# Predictions of a model fitted to DFT for known or invented materials (not first-principles results)

## TaPt6Ga5 intermetallic (space group #65)
ML-r2SCAN results
interband ε2 (1.25 eV): 32.1

## Y4Cr2InN8 (space group P-62m)
ML-r2SCAN results
interband ε2 (1.25 eV): 4.13

## lanthanum rhodium gold nitride La2RhAuN (space group #123)
ML-r2SCAN results
interband ε2 (1.25 eV): 19.6

## Y6SnAs2Te3 (space group #12)
ML-r2SCAN+rVV10 results
interband ε2 (1.25 eV): 5.37

## HfCo2Ga (space group P4/mmm)
ML-r2SCAN results
interband ε2 (1.25 eV): 13.9

## Mo2Pd9Zn intermetallic (space group #123)
ML-r2SCAN results
interband ε2 (1.25 eV): 50.7

## Ti6CSi (space group #166)
ML-r2SCAN results
interband ε2 (1.25 eV): 27.5

## La6V6Fe9Ni6Ge10 (space group #160)
ML-r2SCAN results
interband ε2 (1.25 eV): 29.1

## yttrium vanadium iridium germanide Y2VIr4Ge3 (space group #115)
ML-r2SCAN results
interband ε2 (1.25 eV): 24.7

## platinum scandium indium telluride Pt2ScInTe5 (space group #140)
ML-r2SCAN+rVV10 results
interband ε2 (1.25 eV): 15.6

## GdFeNi intermetallic (space group #74)
ML-r2SCAN results
interband ε2 (1.25 eV): 34.2

## lithium tin arsenide LiSn2As2 (space group #166)
ML-r2SCAN results
interband ε2 (1.25 eV): 6.7

## Au2YRh2 intermetallic (space group #11)
ML-r2SCAN results
interband ε2 (1.25 eV): 31.8

## NbBi2 (space group C2/m)
ML-r2SCAN+rVV10 results
interband ε2 (1.25 eV): 25.5

## La2CSe (space group #166)
ML-r2SCAN results
interband ε2 (1.25 eV): 7.2

## CaSr7Zn5 intermetallic (space group #44)
ML-r2SCAN results
interband ε2 (1.25 eV): 20.9

## Ba2GeAs (space group #160)
ML-r2SCAN results
interband ε2 (1.25 eV): 7.2

## Rb3Sr2Zn7In3Fe (space group #1)
ML-r2SCAN results
interband ε2 (1.25 eV): 21.9

## Ti2Al3In9Cu6 (space group Cmcm)
ML-r2SCAN results
interband ε2 (1.25 eV): 47.0

## Hf3InS2 (space group Ibam)
ML-r2SCAN results
interband ε2 (1.25 eV): 25.3

## La9Cu6Pd14Au16 intermetallic (space group #2)
ML-r2SCAN results
interband ε2 (1.25 eV): 26.7

## Sr2Cu4ZnAs3 (space group P4/mmm)
ML-r2SCAN results
interband ε2 (1.25 eV): 12.5

## barium niobium vanadium oxide BaNbV2O8 (space group #164)
ML-r2SCAN+U results
interband ε2 (1.25 eV): 0.77

## AgGa6Sn intermetallic (space group #2)
ML-r2SCAN results
interband ε2 (1.25 eV): 49.2